| Crystal | Space group | System | Method | Remark | Result |
|---|---|---|---|---|---|
| EuZr2Nb2Te | Pbcn | - | ML-r²SCAN | - | formation energy per atom -0.36 eV/atom |
| Mg2Al2GeO7 | R3m | - | ML-r²SCAN | - | high-frequency dielectric constant ε_∞ 3.02 |
| Pr3MoO7 | P212121, #19 | paired Pr-on-Mo and Mo-on-Pr antisites, charge: 0 | ML-r²SCAN+U | - | site-exchange energy for two neighboring atoms 2.70 eV |
| ordered Cd0.5Mg0.5Se | I-42d, #122 | cadmium-site vacancy, in the growth limit that most favours this defect | ML-r²SCAN+rVV10 with HSE06 band edges | further charges may be stable | formation energy for E_F in the middle of the band gap 1.94 eV |
| a-ZrO2 with a crystalline Cd3TaC4 metal gate, interfacial oxygen 7 nm⁻² | - | - | ML-r²SCAN | a learned potential made the glass | unrelaxed W_sep 2.82 J/m2 |
| GaN with an a-B0.6Hf0.4O1.7 overlayer | - | - | ML-r²SCAN with hybrid band edges | a learned potential made the glass; this method failed a lab check | electron tunneling barrier 3.12 eV |
| TaAuSb(112) surface | I4/mmm, #139 | - | ML-r²SCAN | - | E_vac − E_F 4.55 eV |
| AgInSnSe4(100) surface | I-4, #82 | - | ML-r²SCAN+rVV10 | - | ionization potential (IP) 6.00 eV |